Estimates, from a fitted model

Product: BiCuSe3Tl
ML-estimated band gap energy: 0.44 eV